Estimated by a model fitted to DFT

formula, symmetry, case, method, remark, result
CaF2, Fm-3m, Cr atom at an interstitial site beside a Ca interstitial, ML-estimated HSE06, shallow levels aren't counted, "+3/+2 level, VBM-referenced 5.23 eV"
ferroelectric orthorhombic hafnium(IV) oxide, -, pair made of a N interstitial and a vanadium interstitial, estimated HSE06 hybrid DFT, shallow levels aren't counted, (3-/4-) transition level above the valence band 5.86 eV
MgO, Fm-3m, Co interstitial beside Zn substituting for Mg, ML-predicted HSE06, shallow levels aren't counted, location of ε(-1/-2) above the valence band edge 6.49 eV
wurtzite GaN, -, Cd at a Ga site next to an O interstitial, surrogate HSE06, shallow levels aren't counted, "0/-1 level, VBM-referenced 1.19 eV"
4H-SiC, -, F_Si-O_Si pair, estimated HSE06, shallow levels aren't counted, transition level above valence band (-1/-2) 2.98 eV
wurtzite AlN, -, Br_N-Ge_Al complex, ML-predicted HSE06, shallow levels aren't counted, location of ε(+3/+1) above the valence band edge 2.95 eV
theta-Al2O3, -, Mg_Al substitution paired with a Mn interstitial, ML-estimated HSE06, shallow levels aren't counted, +2/+1 thermodynamic level (from VBM) 1.79 eV
cubic BAs, F-43m, nearest-neighbor pair of a B vacancy and Mg at a B site, ML-estimated HSE06, shallow levels aren't counted, energy of the -1/-2 transition above the valence band top 1.14 eV
zinc-blende ZnSe, F-43m, substitutional Y on the Zn sublattice beside Hf in place of one Zn atom, ML-estimated HSE06, shallow levels aren't counted, ε(+2/+1) above the valence band maximum 1.7 eV
monoclinic ZrO2, P21/c, C_O-Cu_Zr pair, ML-predicted HSE06, shallow levels aren't counted, "0/-1 level, VBM-referenced 3.68 eV"
wurtzite BeO, -, nearest-neighbour configuration of W at a site normally held by Be and substitutional Se on the O site, ML-predicted HSE06, shallow levels aren't counted, ε(0/-1) above the valence band maximum 7.63 eV
bulk 2H-MoS2, -, Al_Mo-Cl_S complex, estimated HSE06, shallow levels aren't counted, transition level above valence band (-1/-2) 0.81 eV